formula & theory & density ρ [g/cc] \\
\hline
amorphous silicon-selenium-sulfur (23 at.% Si, 47 at.% Se and 30 at.% S) & an ML model of a learned potential & 2.71 \\
amorphous Al24.8Sr18.8Y2.3O43.3N10.8 & an ML model of a learned potential & 3.74 \\
amorphous La81Si9Y7Sc3 oxide & an ML model of a learned potential & 5.64 \\
amorphous gallium-germanium-antimony-selenium (8 at.% Ga, 8 at.% Ge, 9 at.% Sb and 75 at.% Se) & an ML model of a learned potential & 4.48 \\
amorphous Sc17.8Al16.9Sr10.9O37.6N16.9 & an ML model of a learned potential & 3.72 \\
amorphous gallium-germanium-tellurium-sulfur (10 at.% Ga, 8 at.% Ge, 39 at.% Te and 43 at.% S) & an ML model of a learned potential & 4.24 \\
amorphous Mn84Mg16 oxynitride with 32% N & an ML model of a learned potential & 3.88 \\
amorphous Si26.9La10O51.8N11.4 & an ML model of a learned potential & 3.66 \\
amorphous germanium-tellurium-selenium (45 at.% Ge, 36 at.% Te and 19 at.% Se) & an ML model of a learned potential & 5.11 \\
amorphous Si18.5Ta16.4O39N26 & an ML model of a learned potential & 5.23 \\
amorphous gallium-germanium-antimony (14 at.% Ga, 80 at.% Ge and 6 at.% Sb) & an ML model of a learned potential & 4.95 \\
amorphous silicon-arsenic-selenium (5 at.% Si, 13 at.% As and 82 at.% Se) & an ML model of a learned potential & 3.99 \\
amorphous S75Y15La10 oxynitride with 5% N & an ML model of a learned potential & 3.44 \\
glassy silicon magnesium yttrium oxynitride (Si0.7Mg0.17Y0.13O1.586N0.119) & an ML model of a learned potential & 2.82 \\
amorphous gallium-germanium-arsenic-sulfur (7 at.% Ga, 11 at.% Ge, 13 at.% As and 69 at.% S) & an ML model of a learned potential & 2.66 \\
amorphous Si61Sm39 oxide & an ML model of a learned potential & 3.88 \\
amorphous Si32Ta4.8O37.9N25.3 & an ML model of a learned potential & 3.44 \\
amorphous Al29.7Mg7.3Si3.7O59.3 & an ML model of a learned potential & 2.83 \\
amorphous Si31.8Sr3.9O57.9N6.4 & an ML model of a learned potential & 2.58 \\
amorphous 94.2SiO$_2$–4.2Al$_2$O$_3$–1.6Ta$_2$O$_5$ (mol%) & an ML model of a learned potential & 2.35 \\
amorphous silicon-antimony-selenium (12 at.% Si, 12 at.% Sb and 76 at.% Se) & an ML model of a learned potential & 4.13 \\
glassy Mg0.61Si0.29Ti0.1O1.39 & an ML model of a learned potential & 2.91 \\
amorphous germanium-tellurium-sulfur (29 at.% Ge, 5 at.% Te and 66 at.% S) & an ML model of a learned potential & 2.58 \\
amorphous silicon-arsenic-selenium (45 at.% Si, 18 at.% As and 37 at.% Se) & an ML model of a learned potential & 3.44 \\